Estimates, from a fitted model

For each compound: ML-estimated band gap [eV]; ML-estimated bulk modulus [gigapascals]; ML-estimated rigidity [gigapascals]; ML-estimated Young's modulus [gigapascals]
GaSb₀.₁₈N₀.₈₂ = 1.22 144 77 187
O₆Rb₂TeW = 3.78 35.9 18.9 48.9
tetragonal BaFKSe (P4/nmm) = 3.89 34.1 18.7 46.9
BaAgAsS3 = 2.27 33.2 16.6 42.3
Cd₀.₈₉Cu₀.₁₁S = 2.00 63 18.2 49.7
As₆Eu₅Si₂ = 0.83 50.0 29.8 73
Gd3SiS6Cl = 2.95 62 30.0 76
Cl₂OTa = 1.71 40.7 27.4 71
Ga₀.₀₃In₀.₉₇As = 0.43 59 28.9 71
GeAl2PbSe6 = 2.03 31.7 16.5 42.7
Hg₀.₉Pb₀.₁O = 2.20 59 16.7 43.9
CdO₂Pt = 1.04 161 47.0 125
FeMnO₅Pb₂ = 1.59 75 36.6 93
SrTmNaSe3 = 3.14 43.0 26.2 65
RuSi₀.₄₅Ge₀.₅₅ = 0.19 195 90 242
trigonal KO₁₂Se₂Ta₃ (P3̄m1) = 3.97 59 36.3 93